Estimates, from a fitted model

# ML-estimated average volume per atom [Å³]; ML-estimated shear modulus [gigapascals]; ML-estimated modulus of compression [gigapascals]; ML-estimated thermal conductivity [W/mK]
SrH4NClO5 | 11.70 11.5 27.5 1.07
ordered Sr0.5Ba1.5Si | 36.6 14.4 27.3 0.81
monoclinic Mn2VH2CO7 (P21/c, No. 14) | 10.48 30.3 77 1.94
ZnCr0.2Fe1.8O4 | 10.67 64 175 6.9
GaH15N5Br3 | 11.33 9.4 16.0 1.50
MgLiH3 | 9.34 37.1 41.0 6.5
CsTeI3 | 45.7 5.9 11.4 0.353
O5VZr (Pbcm) | 16.30 36.3 66 5.1
Na3IN2O6 | 14.83 11.6 23.7 1.19
cubic NaCa4B3N6 (Im-3m, No. 229) | 13.51 47.4 88 4.05
Cd2P2O7F2 | 12.48 31.2 72 2.37
orthorhombic AgCrCsF6 (Pnma, No. 62) | 16.97 11.2 25.2 0.85
GeAs3 | 21.3 27.8 45.8 14.5
Y3MoN4 | 13.51 106 169 5.3
CeCa2O4 | 14.56 60 112 3.78
Mg0.97Ga0.03O | 9.27 128 163 27.6
YbSr2B2IO6 | 15.59 35.5 70 2.78
V4Sr6S11O5 | 21.0 19.3 42.8 1.04
PrH11C3S2NO10 | 10.19 11.3 27.3 1.10
H6Au2C4N6O | 12.04 6.2 12.8 1.53
Ba2As3H11N2O11 | 11.62 14.0 29.8 0.94
Mn2Mg2Sm | 21.4 28.1 50 4.66
MnSO | 15.33 36.1 78 3.35
PrAl4Ir2 | 17.34 62 141 19.0